Crystal & Theory & Remark & Interface separation energy [J/m^2] \\
\hline
Zn (0001) in contact with ScPO4 (100) & ML-r²SCAN+rVV10 & this method failed a lab check & 0.41 \\
Zr (0001) in contact with diamond-structured C (110) & ML-r²SCAN+rVV10 & this method failed a lab check & 5.60 \\
La(001) on RuO2(101) (rutile structure) & ML-r²SCAN+rVV10 & this method failed a lab check & 4.70 \\
Re(0001) on Ta2C(01−12) (anti-CdI2 structure) & ML-r²SCAN+rVV10 & this method failed a lab check & 4.31 \\
TiN (001) in contact with Ta3N5 (011) & ML-r²SCAN+rVV10 & this method failed a lab check & 1.26 \\
Pt(111) on VB(111) (CrB structure) & ML-r²SCAN+rVV10 & this method failed a lab check & 4.81 \\
Al(111) on TaC(001) (rock salt structure) & ML-r²SCAN+rVV10 & this method failed a lab check & 1.77 \\
Mo (110) in contact with Ti-terminated PbTiO3 (100) & ML-r²SCAN+rVV10 & this method failed a lab check & 2.24 \\
Ag (111) in contact with Al2SiO5 (001) & ML-r²SCAN+rVV10 & this method failed a lab check & 0.68 \\
Tl (0001) in contact with ZnO (11−20) & ML-r²SCAN+rVV10 & this method failed a lab check & 0.75 \\
Pb (111) in contact with RhSi (110) & ML-r²SCAN+rVV10 & this method failed a lab check & 1.35 \\
CuPd(110) on NaTaO3(010) (orthorhombic perovskite structure) & ML-r²SCAN+rVV10 & this method failed a lab check & 0.71 \\
Fe (110) in contact with La2SiO5 (100) & ML-r²SCAN+rVV10 & this method failed a lab check & 1.30 \\
Pb (001) in contact with PtCoO2 (01−12) & ML-r²SCAN+rVV10 & this method failed a lab check & 1.34 \\
Pt (111) in contact with TaN-terminated ε-TaN-structured TaN (11−21) & ML-r²SCAN+rVV10 & this method failed a lab check & 3.92 \\
Ca (111) in contact with C-terminated MoC (0001) & ML-r²SCAN+rVV10 & this method failed a lab check & 3.94 \\